Rough figures, taken from calculations and perturbed at random.

For the metastable transition level above valence band (0/-1) for the S-N pair (S_As–N_As) in zinc-blende gallium(III) arsenide (remark: the host may rearrange around N_As–S_As(-1)), the approximate r2SCAN value is about 1.2 eV.
Based on approximate HSE06, the metastable transition level above valence band (-2/-3) for the Ge-Ga pair (Ge_Zr–Ga_Zr) in monoclinic zirconium dioxide (P2₁/c, monoclinic) is estimated at about 4.02 eV.
Evaluating the metastable transition level above valence band (-2/-3) for C on O's site next to interstitial H in monoclinic ZrO2 (P21/c) with approximate HSE06 gives about 3.2 eV.
Method: approximate r2SCAN; property: metastable transition level above valence band (-4/-5); structure: the vacancy-F pair (V_Hf–F_O) in orthorhombic HfO₂ (hafnia) (Pca2₁, orthorhombic) (remark: F_O–v_Hf(-5) may not be converged; F_O–v_Hf can rearrange into a lower defect); value: about 4.8 eV.
For a system consisting of S on O's site next to interstitial Li in alpha-quartz SiO2 (P3221) (remark: the host may rearrange around S_O–Li_i(0); the host may rearrange around S_O–Li_i(-1)), the approximate r2SCAN metastable transition level above valence band (0/-1) is 5.09 eV.
The approximate HSE06 number for the metastable transition level above valence band (+2/+1) of the Ta-N pair (Ta_Sn–N_O) in tetragonal rutile stannic oxide is about 0.5 eV.
Approximate r2SCAN | a vacancy of Zn next to interstitial H in ZnTe (F-43m) (remark: v_Zn–H_i(-3) is lower with its parts further apart) | metastable transition level above valence band (-2/-3) | 1.2 eV
If you need the metastable transition level above valence band (0/-1) for S on O's site next to interstitial H in monoclinic HfO2 (P21/c) (remark: a level of S_O–H_i may be missing), approximate HSE06 gives 2.54 eV.
Approximate r2SCAN | the Lu-La pair (Lu_Hf–La_Hf) in baddeleyite-type hafnia | metastable transition level above valence band (-1/-2) | about 0.73 eV
For F on O's site next to Si on La's site in hexagonal La2O3 (P-3m1), the metastable transition level above valence band (-3/-4) expected from approximate r2SCAN is 3.77 eV.
In the approximate r2SCAN description of Ga on Mg's site next to interstitial H in MgO (Fm-3m), the metastable transition level above valence band (0/-1) is 5.8 eV.
Note that the approximate r2SCAN metastable transition level above valence band (+1/0) for the P-Hf pair (P_Si–Hf_Si) in β-silicon nitride is 3.31 eV.
In the approximate r2SCAN description of Al on Y's site next to a vacancy of Y in cubic Y2O3 (Ia-3), the metastable transition level above valence band (-2/-3) is about 1.06 eV.
Approximate r2SCAN | the vacancy-Ba pair (V_O–Ba_Hf) in m-hafnia (remark: the host may rearrange around Ba_Hf–v_O(+2); a lower state of Ba_Hf–v_O(+2) may be missing) | metastable transition level above valence band (+2/+1) | 0.37 eV
